Surrogate-model predictions

At the ML-HSE06 hybrid DFT level, the oxygen-vacancy pair (O_i–V_Al) in alpha-aluminum(III) oxide in #167 (remark: shallow levels aren't counted) shows a trap level Et − Ev (2+/+) of 0.71 eV.

At the ML-r2SCAN meta-GGA level, interstitial vanadium diffusion in garnet Y3Al5O12 in #230 (5+ charge state) shows a migration barrier of 1.41 eV.

At the estimated HSE06 hybrid DFT level, the lanthanum-aluminum pair (La_Si–Al_Si) in hafnon (hafnium(IV) silicate) shows a pairing energy (positive = bound) for Fermi energy at the conduction band edge of -0.34 eV.

According to estimated r2SCAN meta-GGA, Re_i diffusion in monoclinic hafnium(IV) oxide in #14 (3+ charge state) has a migration barrier of 3.25 eV.

According to ML-predicted HSE06 hybrid DFT, the zinc-zinc pair (Zn_Zr–Zn_Zr) in hafnium zirconate (HfZrO4) in #7 (an ordered alloy) has a pairing energy (positive = bound) for neutral pair from neutral constituents of 1.32 eV.

At the ML-estimated HSE06 hybrid DFT level, the hydrogen-vacancy pair (H_i–V_O) in alpha-quartz silicon(IV) oxide shows a pairing energy (positive = bound) for V_O^0 + H_i^- -> (V_O-H_i)^- of 0.18 eV.

At the ML-HSE06 hybrid DFT level, the fluorine-aluminum pair (F_i–Al_Ga) in zinc-blende gallium(III) antimonide (remark: shallow levels aren't counted) shows a trap level Et − Ev (+/-) of 0.09 eV.

At the ML-predicted HSE06 hybrid DFT level, the magnesium-chlorine pair (Mg_W–Cl_S) in 2H-tungsten(IV) sulfide shows a pairing energy (positive = bound) for neutral pair from neutral constituents of 2.36 eV.